Rough figures, taken from calculations and perturbed at random

Calculations on the (Zr_Al + Zr_Al) complex in wurtzite aluminum nitride with approximate HSE06 yield a (2−/−) thermodynamic transition level above the valence band edge of 5.39 eV.
With approximate HSE06, we obtain for the (H_i + F_O) complex in α-alumina (remark: a lower state of F_O–H_i(+3) may be missing) a (2+/3+) thermodynamic transition level above the valence band edge of 0.64 eV.
With approximate HSE06, we obtain for the (V_O + N_O) complex in monoclinic hafnium oxide (space group P2_1/c, monoclinic) a (0/+) thermodynamic transition level above the valence band edge of 4.05 eV.
Calculations on the (Ti_Hf + Ga_Hf) complex in HZO (space group Pc, monoclinic) (ordered alloy structure) with approximate HSE06 (remark: some electrons of Ga_Hf–Ti_Hf(-4) may be the host's own; the host may rearrange around Ga_Hf–Ti_Hf(-4)) yield a (4−/3−) thermodynamic transition level above the valence band edge of 5.13 eV.
Calculations on B on Be's site next to a vacancy of Be in wurtzite BeO (space group P63mc) with approximate HSE06 (remark: some electrons of B_Be–v_Be(-5) may be the host's own; B_Be–v_Be(-5) may not be converged) yield a (5−/3−) thermodynamic transition level above the valence band edge of 9.21 eV.
Calculations on B on Si's site next to a vacancy of Ge in zinc-blende SiGe (space group F-43m) (an ordered alloy) with approximate HSE06 (remark: B_Si–v_Ge(0) can rearrange into a lower defect; B_Si–v_Ge(-1) can rearrange into a lower defect) yield a (−/0) thermodynamic transition level above the valence band edge of 0.16 eV.
With approximate HSE06, we obtain for Al on Zr's site next to N on O's site in monoclinic ZrO2 (space group P21/c) (remark: Al_Zr–N_O(+4) has rearranged away from the named sites) a (3+/4+) thermodynamic transition level above the valence band edge of 1.24 eV.
With approximate HSE06, we obtain for C on Ga's site next to O on N's site in wurtzite GaN (space group P63mc) a (+/2+) thermodynamic transition level above the valence band edge of 2.72 eV.
Calculations on the (V_In + Zn_In) complex in bixbyite indium oxide with approximate HSE06 (remark: Zn_In–v_In(-4) may not be converged) yield a (4−/−) thermodynamic transition level above the valence band edge of 2.21 eV.
With approximate HSE06, we obtain for the (V_C + F_C) complex in 4H-silicon carbide a (−/0) thermodynamic transition level above the valence band edge of 1.85 eV.
With approximate HSE06, we obtain for the (O_i + Sn_Si) complex in α-quartz silica a (0/+) thermodynamic transition level above the valence band edge of 1.61 eV.
Calculations on the (H_i + V_S) complex in 2H-tungsten disulfide with approximate HSE06 yield a (−/0) thermodynamic transition level above the valence band edge of 1.39 eV.